ML-r2SCAN+rVV10 with HSE06 band edges predicts that monolayer arsenene on Pb(111) (remark: this method failed a lab check) has an electron barrier of 0.6 eV.
ML-r2SCAN and r2SCAN+rVV10 predicts that Mg3Bi2 (P42/nmc) has a static dielectric constant of 18.
an ML model of a dielectric-dependent hybrid + SOC gives the β-Al0.5In0.25Ga1.25O3/β-Ga1.25Al0.75O3 interface, strained to β-Al0.5Ga1.5O3 (001) (remark: this method failed a lab check) an electron barrier from the first layer into the second of 0.5 eV.
ML-r2SCAN meta-GGA predicts that Sc3Ni2Al4 (Cmcm) has a formation energy of -0.6 eV/atom.
ML-r2SCAN and r2SCAN+rVV10 predicts that Cu(NH3)2Cl (C2/c) has an electronic permittivity of 3.0.
ML-r2SCAN+rVV10 gives a-Se44Te31Ge25 (remark: a learned potential made the glass) a Young's modulus of 16 GPa.
ML-r2SCAN meta-GGA predicts that YMg4AlZn2 (R-3m) has a bulk modulus of 55 GPa.
ML-r2SCAN+rVV10 predicts that the (010) surface of GaPtNbO6 (Cm) has a surface energy of 1.7 J/m2.
ML-r2SCAN with HSE06 band edges gives the Cr_Cu defect in Cu2Al2SeS3 (C2) (remark: further charges may be stable) a transition level above valence band (+1/0) of 1.1 eV.
ML-r2SCAN+rVV10 predicts that dilute-limit Ge incorporation in C (carbon) (P63/mmc) has a heat of solution from its element of 6.0 eV.
ML-r2SCAN with HSE06's shift gives amorphous Sb9As10Se81 (remark: a learned potential made the glass; this method failed a lab check) a predicted Tauc gap of 1.4 eV.
ML-r2SCAN meta-GGA gives Rh4Si (P4/nmm) a predicted band gap of 0.0 eV.
ML-r2SCAN+rVV10 predicts that Sc4CoBi2 (I4/mmm) has a formation energy of -0.6 eV/atom.
ML-HSE06 hybrid DFT gives interstitial Si in Zn4Si3GeN8 (I-42d) (remark: further charges may be stable) a transition level above valence band (+1/0) of 3.3 eV.
ML-r2SCAN+rVV10 gives RaAl2As14Se7S18 (Pa-3) a mean lattice thermal conductivity with one isotope of each element at 300 K by the Boltzmann equation in r2SCAN of 0.5 W/(m K).
ML-r2SCAN+rVV10 predicts that amorphous B2O3-doped PbO (13 mol% B2O3) (remark: a learned potential made the glass) has a Young's modulus of 32 GPa.
ML-r2SCAN and HSE06 gives Sr3PbO4 (I-43m) a static dielectric constant of 31.
ML-r2SCAN meta-GGA gives the V_Ni⁰ defect in Sr2NiTe3 (Pnma) (in the nickel-rich limit) a formation energy of 0.4 eV.
ML-r2SCAN meta-GGA gives YSc3(BO3)4 (P-1) a mean electron effective mass of 3 m_e.
ML-r2SCAN+rVV10 gives (Ga4H8Ge10)Cl2·2H2O (P-1) a shear modulus of 12 GPa.
ML-r2SCAN+rVV10 with HSE06 band edges gives Pnnm CuSe2(010) on C2/c Ba2ZnO3(001), fit 2 (remark: this method failed a lab check) an electron barrier of 2.6 eV.
an ML model of a dielectric-dependent hybrid + SOC gives β-Al1.5Ga0.5O3/β-Al1.25In0.5Ga0.25O3 on β-Al0.5Ga1.5O3(−201) (remark: this method failed a lab check) a hole barrier from the first layer into the second of -0.5 eV.
ML-r2SCAN meta-GGA gives La2Y11Mg9Sc4Co3 (Pm) a bulk modulus of 44 GPa.
ML-r2SCAN+rVV10 gives Ti10GaSb5 (I422) a formation energy of -0.6 eV/atom.